Surrogate-model predictions

At the ML-predicted r2SCAN+rVV10 level, α-Th(100) on top of rhombohedral KTbS₂(10-14) (remark: this method failed a lab check: work of separation) shows a work of separation of 1.4 J/m².
At the ML-predicted r2SCAN+rVV10 level, hexagonal AuSn(0001) on top of B2 TiTc(111) shows a work of separation of 4.4 J/m².
At the ML-predicted r2SCAN+rVV10 level, Pm-3m HfRu(111) on Fm-3m Pt(100) shows a work of separation of 5.5 J/m².
According to ML-predicted r2SCAN+rVV10, orthorhombic SrNbO₃(010) on top of antifluorite Ir₂P(100) has a work of separation of 4 J/m².
According to ML-predicted r2SCAN+rVV10, β-MoTe₂(001) on top of orthorhombic Mo₂C(010) has a work of separation of 1.6 J/m².
At the ML-predicted r2SCAN+rVV10 level, Fm-3m NbN(100) on Pca21 HfO2(100) (remark: this method failed a lab check: work of separation) shows a work of separation of 2.1 J/m².
According to ML-predicted r2SCAN+rVV10, Fm-3m Rb2Se(110) on P-3m1 ZrSe2(0001) has a work of separation of 0.3 J/m².
According to ML-predicted r2SCAN+rVV10, tetragonal MoSi₂(101) on top of tetragonal MnO₂(100) (remark: this method failed a lab check: work of separation) has a work of separation of 2.5 J/m².
At the ML-predicted r2SCAN+rVV10 level, monoclinic TiO(201) on top of cubic Ge(110) (remark: this method failed a lab check: work of separation) shows a work of separation of 2.1 J/m².
According to ML-predicted r2SCAN+rVV10, fcc Pt(111) on top of cubic Sr₃SnO(100) has a work of separation of 2.7 J/m².
According to ML-predicted r2SCAN+rVV10, tetragonal SrO₂(001) on top of rhombohedral BaNiF₆(11-20) has a work of separation of 0.7 J/m².
According to ML-predicted r2SCAN+rVV10, orthorhombic IrSi(101) on top of rhombohedral KPrO₂(10-14) (remark: this method failed a lab check: work of separation) has a work of separation of 1 J/m².
At the ML-predicted r2SCAN+rVV10 level, a Be(0001) coating on MgO(001) (rock salt type) (remark: this method failed a lab check: a work of adhesion's change between two substrates) shows a work of separation of 0.7 J/m².
At the ML-predicted r2SCAN+rVV10 level, I4/mcm Ta2Ni(110) on I4/mcm Cr5B3(101) shows a work of separation of 5.8 J/m².
At the ML-predicted r2SCAN+rVV10 level, pyrochlore Bi₂Ru₂O₇(111) on top of hexagonal CaAgAs(10-10) (remark: this method failed a lab check: work of separation) shows a work of separation of 1.8 J/m².
According to ML-predicted r2SCAN+rVV10, tetragonal Pt₃Ge(101) on top of trigonal MgBr₂(0001) (remark: this method failed a lab check: work of separation) has a work of separation of 0.4 J/m².